These calculated values have been blurred a little, so none is exact.

What does approximate HSE give for the binding energy Eb (neutral defects, > 0 is attractive) of Fe at an interstitial site neighboring Al at a substitutional site in diamond cubic Si? about 1.0 eV.
The binding energy Eb (Fermi level at the valence band maximum, > 0 is attractive) for the B vacancy neighboring a Si substitutional on As in cubic BAs (F-43m, no. 216), according to approximate HSE, is about 1.0 eV.
As for the Si0.5Ge0.5/amorphous Ti0.33(Si,Ge)0.67 interface (sample 3) with B in place of Si at site 1 of layer 1 (neighboring atoms: 1 Ge and 3 Si), the electron barrier height shift with approximate r²SCAN (VASP, relaxed) comes out at about 0.40 eV.
According to approximate HSE, the binding energy Eb (neutral defects, > 0 is attractive) for H at an interstitial site neighboring a W substitutional on In in c-In2O3 equals -0.2 eV.
System: Pb on AlGaSb2(001) (remark: this method failed a lab check: a barrier's change between two contacts on one III–V crystal; this method failed a lab check: a barrier's change between two nitrides or other such compounds on Si or Ge); functional: approximate r²SCAN with HSE06 band edges; n-type SBH: 0.78 eV.
For Sn replacing Ge or Si at the interface between Si0.75Ge0.25 and the Si(001) substrate (areal density 1.69 × 10¹⁴ cm⁻²) (remark: the alloy is an ordered stand-in), approximate r²SCAN gives the energy for Ge-site substitution in the second Si0.75Ge0.25 atomic layer with respect to the main interfacial site as 0.0 eV.
For reference, the approximate r²SCAN three-dimensional diffusion barrier (upper limit) for interstitial F diffusion in ordered In0.5Ga0.5As (P-4m2, no. 115, ordered zinc-blende, charge state -1) (remark: The lowest form's or the saddle's largest moves, in the smaller cell and then in HSE06, add up to over 0.8 Å, so HSE06's value is less sure) is about 1.22 eV.
Entry for K on Sn's site next to a vacancy of Sn in α-SnO (P4/nmm): approximate HSE binding energy Eb (neutral defects, > 0 is attractive) = about -0.2 eV.
